Estimated by a model fitted to DFT

Crystal & Symmetry & Case & Functional & Remark & Result \\
\hline
monoclinic ZrO2 & P21/c & 1NN complex of one Na atom in an interstitial position with a single In atom replacing Zr & surrogate HSE06 & shallow levels aren't counted & energy of the +1/0 transition above the valence band top 0.39 eV \\
α-Al2O3 & R-3c & Cr at an interstitial site with Si occupying one Al site as its nearest neighbour & ML-estimated HSE06 & shallow levels aren't counted & -2/-3 charge-state transition energy above the VBM 7.76 eV \\
monoclinic HfO2 & P21/c & La substituting for Hf next to a F_i interstitial & ML-HSE06 & shallow levels aren't counted & position of the 0/-2 level above the VBM 1.69 eV \\
wurtzite AlN & P6$_{3}$mc, #186 & N-site S neighboring vanadium in an interstitial position & ML-predicted HSE06 & shallow levels aren't counted & (2+/+) defect level above the top of the valence band 3.43 eV \\
C & Fd-3m & vacancy of C next to interstitial Cl & ML-estimated HSE06 & shallow levels aren't counted & E(-1/-2) − E_VBM 5.29 eV \\
beta-Si3N4 & P63/m & Zn-on-Si substitution and Ge on the Si sublattice on neighbouring sites & ML-predicted HSE06 & shallow levels aren't counted & ε(-2/-4) above the valence band maximum 5.45 eV \\
wurtzite GaN & - & B in place of one Ga atom next to a La atom occupying a Ga site & ML-HSE06 & shallow levels aren't counted & thermodynamic charge transition level (+1/0) from the valence band 0.52 eV \\
In0.5Ga0.5As, with In and Ga in alternate (001) planes (the real alloy is mostly random) & - & Li_i defect paired with one F atom in place of a host As atom at nearest-neighbour distance & ML-estimated HSE06 & shallow levels aren't counted & +1/-1 level, VBM-referenced 0.62 eV \\
HfZrO4 & Pc & Cu replacing a Zr atom next to Mn at a Hf site, an ordered alloy & ML-HSE06 & shallow levels aren't counted & -4/-5 level, VBM-referenced 3.55 eV \\
3C-SiC & F-43m & nearest-neighbor pair of a cobalt atom at an interstitial site and substitutional yttrium on the carbon sublattice & ML-HSE06 & shallow levels aren't counted & transition level for +2/+1 relative to the VBM 0.81 eV \\
diamond cubic Si & Fd-3m & single Te atom replacing Si next to an extra Cr atom between lattice sites & estimated HSE06 & shallow levels aren't counted & thermodynamic charge transition level (+1/0) from the valence band 1.1 eV \\
cuprite Cu2O & - & Li_Cu-N_O complex & ML-predicted HSE06 & shallow levels aren't counted & +1/0 level, VBM-referenced 0.05 eV \\